Estimates from a network trained on simulations for real and hypothetical materials (not calculations)

BiPtTa (P-62m) by ML-r2SCAN meta-GGA -> plasma frequency 2.76 eV
LaPdIrBi2 (I-4m2) by ML-r2SCAN meta-GGA -> plasma frequency 3.67 eV
PdLa5Bi6 (C2/m) by ML-r²SCAN+rVV10 -> plasma frequency 2.14 eV
Sr2SbO2Se2 (C2/m) by ML-r2SCAN meta-GGA -> plasma frequency 1.94 eV
V3Mo2Ru (P21/m) by ML-r2SCAN meta-GGA -> plasma frequency 5.10 eV
CuAg10PdRh12 (Immm) by ML-r2SCAN meta-GGA -> plasma frequency 4.41 eV
CaPd2Ag4 (I4/mmm) by ML-r2SCAN meta-GGA -> plasma frequency 5.05 eV
RbCr4O8 (I4/m) by ML-r²SCAN+U -> plasma frequency 0.90 eV
NiIr4Ru2Au (F222) by ML-r2SCAN meta-GGA -> plasma frequency 4.57 eV
AgMnGaSn (Pmm2) by ML-r2SCAN meta-GGA -> plasma frequency 4.91 eV
La3Ti4Al2ZnGa (R-3m) by ML-r2SCAN meta-GGA -> plasma frequency 1.66 eV
Sc6MoSi (Pm-3) by ML-r2SCAN meta-GGA -> plasma frequency 1.84 eV
Ta3Ga (Pm-3n) by ML-r2SCAN meta-GGA -> plasma frequency 4.61 eV
Ag2IrSn8 (P-4m2) by ML-r2SCAN meta-GGA -> plasma frequency 4.22 eV
SrTa7ZnPt2 (P-42m) by ML-r2SCAN meta-GGA -> plasma frequency 3.04 eV
Nb4CuC3Sb (P3m1) by ML-r2SCAN meta-GGA -> plasma frequency 3.79 eV